Estimated by a model fitted to DFT

Task: estimate the ML-predicted r2SCAN+rVV10 result for a film of TiW(110) [Fd-3m] [bcc (110)] on TiB2(10-12) [P6/mmm].
Answer: work per unit area to separate the interface into two free surfaces 4.88 J/m²